Machine-learning estimates, not calculations

When a complex of Ag at a Cd site and Se replacing a Te atom in zinc-blende CdTe is calculated with ML-HSE06, the charge-neutral pair binding energy is 0.12 eV.
We ran ML-HSE06 on As on O's site next to interstitial Co in Si2N2O (space group Cmc21) and found that its binding energy of the neutral pair is 3.57 eV.
When S on the O sublattice with a single Ti atom replacing Al as its nearest neighbour in θ-Al2O3 (space group C2/m) is calculated with ML-estimated HSE06, the complex binding energy with E_F at mid-gap is 0.18 eV.
When F on the Si site next to an extra, interstitial Fe atom in β-SiC is calculated with ML-predicted HSE06 (remark: shallow levels aren't counted), the transition level above valence band (0/-1) is 2.05 eV.
We ran surrogate r2SCAN on diffusing Hf interstitials, q = +2 in GaP (space group F-43m) (zinc-blende) and found that its long-range migration barrier is 1.55 eV.
We ran surrogate HSE06 on La on Zr's site next to Sn on Zr's site in monoclinic ZrO2 (remark: shallow levels aren't counted) and found that its +2/+1 level relative to the VBM is 0.2 eV.
We ran ML-HSE06 on the Sn_Zr-V_Zr complex in zircon, ZrSiO4 (remark: shallow levels aren't counted) and found that its location of ε(-2/-4) above the valence band edge is 2.07 eV.
We ran estimated HSE06 on a vacancy of La next to interstitial Cl in A-La2O3 (remark: shallow levels aren't counted) and found that its depth of the 0/-2 level below the CBM is 3.64 eV.
When a complex of substitutional scandium on the hafnium sublattice and selenium in place of one oxygen atom in monoclinic HfO2 is calculated with ML-HSE06 (remark: shallow levels aren't counted), the (+1/-1) level measured from the valence band maximum is 2.19 eV.
When the P_O-Cr_i pair in tetragonal GeO2 is calculated with ML-HSE06, the binding energy for P_O(+5) + Cr_i(+3) → P_O–Cr_i(+8) is -2.63 eV.
We ran ML-HSE06 on Zr on the Ga site beside a Ge_Ga substitution in wurtzite GaN and found that its charge-neutral pair binding energy is -0.38 eV.
When the 1NN complex of the N vacancy with a vacant N site in β-Si3N4 is calculated with ML-predicted HSE06 (remark: shallow levels aren't counted), the energy of the -3/-4 transition above the valence band top is 5.7 eV.
When the 1NN complex of one Sb atom in place of a host Mo atom with one H atom in an interstitial position in bulk 2H-MoS2 is calculated with estimated HSE06, the Fermi-level-dependent binding energy at the conduction band's bottom is -0.03 eV.
We ran ML-estimated HSE06 on the nearest-neighbour pair of one Al atom in place of a host Si atom and a vacant Si site in α-quartz SiO2 (space group P3221) and found that its binding energy (Fermi level at the conduction band's bottom) is -2.17 eV.
We ran ML-r2SCAN on the +2 state of Ba interstitial in BN (space group P63/mmc) (hexagonal) and found that its migration barrier is 0.55 eV.
We ran ML-estimated HSE06 on Ti interstitial with charge +4 in Cu2O (cuprite) and found that its activation energy for migration is 0.91 eV.
When interstitial Ge [+2] in WSe2 (space group P63/mmc) (bulk 2H) is calculated with estimated r2SCAN, the rate-limiting migration barrier is 1.39 eV.
When F_As–V_As pair in the +1 charge state in InGaAs2 (ordered zinc-blende) is calculated with estimated HSE06, the diffusion barrier is 2.38 eV.
When In on Si's site next to Mg on Hf's site in zircon-type HfSiO4 is calculated with ML-predicted HSE06, the neutral complex dissociation energy is 1.1 eV.
When a tellurium vacancy beside rhenium in place of one zinc atom in cubic ZnTe is calculated with ML-estimated HSE06 (remark: shallow levels aren't counted), the +1/0 level relative to the VBM is 1.1 eV.
When S substituting Ti and migrating via a Ti vacancy in rock-salt TiC is calculated with ML-estimated r2SCAN, the migration energy is 4.96 eV.
When the +3 state of the interstitial Lu atom in Si (diamond-cubic) is calculated with estimated HSE06, the diffusion barrier is 1.43 eV.
When a Cr interstitial next to interstitial Li in bixbyite In2O3 is calculated with ML-estimated HSE06 (remark: shallow levels aren't counted), the transition level above valence band (+2/+1) is 2.09 eV.
We ran estimated HSE06 on the Mg_Ti-S_O pair in antiferrodistortive SrTiO3 (remark: shallow levels aren't counted) and found that its ε(0/-2) above the valence band maximum is 1.7 eV.